Estimates for ideal, clean interfaces

Within ML-estimated r²SCAN+rVV10, a NiGe(001)/ThP(100) junction is found to have a work of interfacial separation of 1.7 J m-2.

Within ML-estimated r²SCAN+rVV10, a Ti(10-10)/Mo3B2(110) junction is found to have a work of interfacial separation of 5.9 J m-2.

Within ML-estimated r²SCAN+rVV10, Cmcm CaTi2O4(021) on P4/mmm TaRu(111) is found to have a work of interfacial separation of 3.8 J m-2.

Within ML-estimated r²SCAN+rVV10, a NbAs(101)/SrS(100) junction (remark: this method failed a lab check: work of separation) is found to have a work of interfacial separation of 0.6 J m-2.

a SrTiO3(100)/RuAs2(101) junction was studied in ML-estimated r²SCAN+rVV10, where its work of interfacial separation equals 1.1 J m-2.

an YbSi2(11-20)/Zr2Si(211) junction was studied in ML-estimated r²SCAN+rVV10, where its work of interfacial separation equals 2.6 J m-2.

Within ML-estimated r²SCAN+rVV10, a LiRhO2(0001)/rhombohedral Al2O3(0001) junction is found to have a work of interfacial separation of 2 J m-2.

P21/c Co2Al9(001) on Pnma PbCl2(100) was studied in ML-estimated r²SCAN+rVV10 (remark: this method failed a lab check: work of separation), where its work of interfacial separation equals 0.8 J m-2.

Within ML-estimated r²SCAN+rVV10, a ZrS2(0001)/HgCdTe2(112) [zincblende (110)] junction is found to have a work of interfacial separation of 0.2 J m-2.

Within ML-estimated r²SCAN+rVV10, a ScB2(10-11)/TiW(110) [bcc (110)] junction is found to have a work of interfacial separation of 4.1 J m-2.

Within ML-estimated r²SCAN+rVV10, a Pd7Se4(010)/CaZnF4(001) junction (remark: this method failed a lab check: work of separation) is found to have a work of interfacial separation of 0.4 J m-2.

a NbIr3(100)/TmOI(001) junction was studied in ML-estimated r²SCAN+rVV10 (remark: this method failed a lab check: work of separation), where its work of interfacial separation equals 1.1 J m-2.

a TaRu(111)/Mg2NF(001) junction was studied in ML-estimated r²SCAN+rVV10 (remark: this method failed a lab check: work of separation), where its work of interfacial separation equals 2.6 J m-2.

Within ML-estimated r²SCAN+rVV10, a Hf2S(10-12)/HgF2(111) junction (remark: this method failed a lab check: work of separation) is found to have a work of interfacial separation of 5.3 J m-2.

the YAlO3(001) (orthorhombic perovskite type)–K(110) interface was studied in ML-estimated r²SCAN+rVV10 (remark: this method failed a lab check: a work of adhesion's change between two substrates), where its work of separation (WoS) equals 0.6 J m-2.

Within ML-estimated r²SCAN+rVV10, a Fe2B(101)/tetragonal GeO2(110) junction (remark: this method failed a lab check: work of separation) is found to have a work of interfacial separation of 1.3 J m-2.

Within ML-estimated r²SCAN+rVV10, the CaF2(110) (fluorite type)–Hf(0001) interface (remark: this method failed a lab check: a work of adhesion's change between two substrates) is found to have a work of separation (WoS) of 1 J m-2.

Within ML-estimated r²SCAN+rVV10, a BeO(10-10)/KCl(100) junction is found to have a work of interfacial separation of 0.6 J m-2.

Within ML-estimated r²SCAN+rVV10, a MgCu2(100)/Al(100) junction is found to have a work of interfacial separation of 2.5 J m-2.

Fm-3m CaF2(110) on R-3c LaAlO3(01-12) was studied in ML-estimated r²SCAN+rVV10, where its work of interfacial separation equals 1.1 J m-2.

Within ML-estimated r²SCAN+rVV10, a Te2O5(001)/CsAu(110) junction is found to have a work of interfacial separation of 0.5 J m-2.

Within ML-estimated r²SCAN+rVV10, a Hf3Al3C5(0001)/In(110) junction is found to have a work of interfacial separation of 1.9 J m-2.

a GaGeTe(0001)/TlBiS2(0001) junction was studied in ML-estimated r²SCAN+rVV10, where its work of interfacial separation equals 0.2 J m-2.

Pm-3m LiTl(100) on P4/mbm YB4(001) was studied in ML-estimated r²SCAN+rVV10, where its work of interfacial separation equals 3 J m-2.